Machine-learning estimates for known or invented materials.

We ran ML-DFT-r2SCAN on amorphous SiO2/HfO2 with a mixed-oxide dipole layer (50% Nb, 50% P) (remark: a learned potential made the glass; this method failed a lab check; the HfO2 is largely crystalline) and found that its ΔVth is -0.38 V.

When a-Ga–As–Se (28 at.% Ga, 7 at.% As and 65 at.% Se) is calculated with ML-r2SCAN+D3 (remark: a learned potential made the glass), the E_form is -0.4 eV atom⁻¹.

When triclinic Ac5Al2O12 (P1) is calculated with ML-r2SCAN+U and HSE06, the ion-clamped dielectric constant is 3.9.

When interstitial Rh in Rh3IrO6 (R-3) is calculated with ML-r2SCAN with HSE06 band edges (remark: further charges may be stable), the charge-state transition level (0/+) referenced to the VBM is 1.2 eV.

We ran ML-r2SCAN with HSE06 band edges on Sr on Si's site in Sr11CaSi4Se10 (P21/m) (in the growth that favours it most) (remark: further charges may be stable) and found that its formation energy for EF in the middle of the band gap is 2.5 eV.

When S vacancy hopping in orthorhombic SrNb2S6 (Pbam) (ion charge: -2, path: the easiest) is calculated with ML-r2SCAN on a learned potential's paths, the migration energy is 0.6 eV.

We ran ML-DFT-HSE06 on tetragonal La2Bi4O9 (I4/m) and found that its estimated bandgap energy is 2.9 eV.

When monoclinic Ca2ZnSn2 (C2/m) is calculated with ML-DFT-r2SCAN, the rigidity modulus is 29 GPa.

We ran ML-DFT-r2SCAN on Ca and Zn on each other's sites in CaZn(SeO3)2 (P21/c) (charge: 0) and found that its formation energy of a pair of neighbouring anti-site defects is 1.3 eV.

We ran ML-DFT-r2SCAN on a-SiYMgOx (Si:Y:Mg = 87:7:6) (remark: a learned potential made the glass) and found that its estimated band gap including tail states is 4.8 eV.

When the orthorhombic Hf3Y2Ga2Si(011) surface (Cmcm) is calculated with ML-DFT-r2SCAN, the specific surface energy is 1.6 J/m².

When orthorhombic RbSO3F (Pnma) is calculated with ML-DFT-r2SCAN, the CBM effective mass is 0.6 m₀.

We ran ML-DFT-r2SCAN on crystalline Ru3Sc on amorphous Al2O3 with 4.5 O/nm² between them (remark: a learned potential made the glass) and found that its W_sep (unrelaxed) is 3.1 J/m².

When V4As3/GaN (10-10) is calculated with ML-DFT-r2SCAN, the areal energy density of the interface is 1.8 J/m².

When cubic Li2MgAl (F-43m) is calculated with ML-DFT-r2SCAN, the bulk elastic modulus is 38 GPa.

When hexagonal TbCo4In (P6/mmm) is calculated with ML-DFT-r2SCAN, the rigidity modulus is 52 GPa.

We ran ML-DFT-r2SCAN on Ag at infinite dilution in face-centered cubic platinum and found that its heat of solution with respect to the pure elemental solute is 0.1 eV.

When monoclinic Na3LaU2Si3N10 (C2) is calculated with ML-DFT-r2SCAN, the εs is 19.

When the (101) surface of ZnAl2Cl8 (C2/m) (from the bulk band edges) is calculated with ML-DFT-HSE06, the ionization potential (IP) is 8.9 eV.

When hexagonal Hf2B3N4 (P6_3/mmc) is calculated with ML-DFT-PBEsol, the estimated bandgap energy is 0.0 eV.

We ran ML-DFT-r2SCAN on orthorhombic Ca10Y5Zr3 (Pmmn) and found that its rigidity modulus is 16 GPa.

When Ca2HfMnC2N2 (P63/mmc) is calculated with ML-DFT-r2SCAN, the estimated bandgap energy is 0.0 eV.

When triclinic C11H11ICl4O (P-1) is calculated with ML-DFT-HSE06, the estimated bandgap energy is 4.2 eV.

When monoclinic Ca2Gd2FeNb3O14 (P2/c) is calculated with ML-DFT-r2SCAN, the estimated bandgap energy is 2.0 eV.